Learned estimates of DFT results for known or invented materials (not calculations)

We ran ML-r²SCAN+rVV10 with HSE06 band edges on an In(Cd) center in tetragonal Cd2TeSe [I-42d] (at the allowed chemical potentials that minimize its formation energy) (remark: further charges may be stable) and found that its defect formation energy at the valence band maximum (q = -1) is 2.78 eV.
When a Fe(Li) center in tetragonal LiAlI4 (lithium aluminum iodide) [P-42c] (at the allowed chemical potentials that minimize its formation energy) is calculated with ML-r²SCAN with HSE06 band edges (remark: further charges may be stable), the defect formation energy at the valence band maximum (q = -1) is 4.67 eV.
We ran ML-r²SCAN+rVV10 with HSE06 band edges on a N(S) center in monoclinic As2S3 (arsenious sulfide) [P21/c] (at the allowed chemical potentials that minimize its formation energy) (remark: further charges may be stable) and found that its defect formation energy at the valence band maximum (q = -1) is 3.87 eV.
When a Li(Cd) center in tetragonal CdGeAs2 (cadmium germanium diarsenide) [I-42d] (at the allowed chemical potentials that minimize its formation energy) is calculated with ML-r²SCAN with HSE06 band edges (remark: further charges may be stable), the defect formation energy at the valence band maximum (q = -1) is 0.70 eV.
When a Ce(Pu) center in triclinic PuHf3N3O14 [P1] (at the allowed chemical potentials that minimize its formation energy) is calculated with ML-r²SCAN with HSE06 band edges (remark: further charges may be stable), the defect formation energy at the valence band maximum (q = -1) is 3.58 eV.
When an Al(Sn) center in trigonal BaAg2SnS4 [P3121] (at the allowed chemical potentials that minimize its formation energy) is calculated with ML-r²SCAN with HSE06 band edges (remark: further charges may be stable), the defect formation energy at the valence band maximum (q = -1) is 0.84 eV.
We ran ML-r²SCAN with HSE06 band edges on Sm on Ca's site in CaCN2 [R-3m] (in the growth that favours it most) (remark: further charges may be stable) and found that its defect formation energy at the valence band maximum (q = -1) is 5.90 eV.
When Pb on Ba's site in Ba4Nb2TeO12 [R3m] (in the growth that favours it most) is calculated with ML-r²SCAN with HSE06 band edges (remark: further charges may be stable), the defect formation energy at the valence band maximum (q = -1) is 4.43 eV.
We ran ML-r²SCAN+rVV10 with HSE06 band edges on a H(i) center in monoclinic Mg2AsCl2 [P21/c] (at the allowed chemical potentials that minimize its formation energy) (remark: further charges may be stable) and found that its defect formation energy at the valence band maximum (q = -1) is 2.42 eV.
When a H(i) center in tetragonal MgZnS2 [P-4m2] (at the allowed chemical potentials that minimize its formation energy) is calculated with ML-r²SCAN with HSE06 band edges (remark: further charges may be stable), the defect formation energy at the valence band maximum (q = -1) is 4.52 eV.
We ran ML-r²SCAN with HSE06 band edges on Hf on Ta's site in SrGaTaO5 [C2/c] (in the growth that favours it most) (remark: further charges may be stable) and found that its defect formation energy at the valence band maximum (q = -1) is 2.77 eV.
We ran ML-r²SCAN with HSE06 band edges on V on Sn's site in SnSi3O8 [P3221] (in the growth that favours it most) (remark: further charges may be stable) and found that its defect formation energy at the valence band maximum (q = -1) is 5.04 eV.
We ran ML-r²SCAN with HSE06 band edges on N on O's site in BaZn2(PO4)2 [P21/c] (in the growth that favours it most) (remark: further charges may be stable) and found that its defect formation energy at the valence band maximum (q = -1) is 5.37 eV.
When a H(i) center in cubic SrY2O4 (strontium yttrate) [Fd-3m] (at the allowed chemical potentials that minimize its formation energy) is calculated with ML-r²SCAN with HSE06 band edges (remark: further charges may be stable), the defect formation energy at the valence band maximum (q = -1) is 5.65 eV.
When Li on Zn's site in ZnIn2SnP4 [I-42m] (in the growth that favours it most) is calculated with ML-r²SCAN with HSE06 band edges (remark: further charges may be stable), the defect formation energy at the valence band maximum (q = -1) is 1.21 eV.
We ran ML-r²SCAN with HSE06 band edges on a H(i) center in orthorhombic Sr2ZnS3 [Pnma] (at the allowed chemical potentials that minimize its formation energy) (remark: further charges may be stable) and found that its defect formation energy at the valence band maximum (q = -1) is 3.93 eV.
When a Zr(La) center in monoclinic SrLaMgTaO6 [Pc] (at the allowed chemical potentials that minimize its formation energy) is calculated with ML-r²SCAN with HSE06 band edges (remark: further charges may be stable), the defect formation energy at the valence band maximum (q = -1) is 7.64 eV.
We ran ML-r²SCAN with HSE06 band edges on a Pt(Li) center in monoclinic LiCuCO3 [P21/c] (at the allowed chemical potentials that minimize its formation energy) (remark: further charges may be stable) and found that its defect formation energy at the valence band maximum (q = -1) is 4.32 eV.
When a Si(As) center in monoclinic SbAs3Se6 [P21/m] (at the allowed chemical potentials that minimize its formation energy) is calculated with ML-r²SCAN+rVV10 with HSE06 band edges (remark: further charges may be stable), the defect formation energy at the valence band maximum (q = -1) is 1.32 eV.
When a N(O) center in orthorhombic Sr2GeO4 (strontium orthogermanate) [Pna21] (at the allowed chemical potentials that minimize its formation energy) is calculated with ML-r²SCAN with HSE06 band edges (remark: further charges may be stable), the defect formation energy at the valence band maximum (q = -1) is 5.09 eV.
We ran ML-r²SCAN with HSE06 band edges on a Ti(Ca) center in tetragonal Ca2TiO4 [P4122] (at the allowed chemical potentials that minimize its formation energy) (remark: further charges may be stable) and found that its defect formation energy at the valence band maximum (q = -1) is 5.58 eV.
We ran ML-r²SCAN+rVV10 with HSE06 band edges on a S(As) center in cubic TaFeAs [F-43m] (at the allowed chemical potentials that minimize its formation energy) (remark: further charges may be stable) and found that its defect formation energy at the valence band maximum (q = -1) is 4.67 eV.
We ran ML-r²SCAN with HSE06 band edges on a V(S) center in triclinic InGa2S4 [P1] (at the allowed chemical potentials that minimize its formation energy) (remark: further charges may be stable) and found that its defect formation energy at the valence band maximum (q = -1) is 3.20 eV.
We ran ML-r²SCAN with HSE06 band edges on a Sb(Sn) center in orthorhombic Ca2Sn (dicalcium stannide) [Pnma] (at the allowed chemical potentials that minimize its formation energy) (remark: further charges may be stable) and found that its defect formation energy at the valence band maximum (q = -1) is 1.27 eV.